Surrogate-model predictions

## P6/mmm SrPd5(10-10) on P-3m1 Sb2Te(0001)
estimated r2SCAN+rVV10 results
work per unit area to separate the interface into two free surfaces: 2.5 J/m^2

## Ir(001) on Mo-ended Mo3Si(110) (A15 structure)
estimated r2SCAN+rVV10 results
remark: this method has passed no lab check, and failed one on pairs that react
reversible work per unit area to separate the interface into two free surfaces: 5.9 J/m^2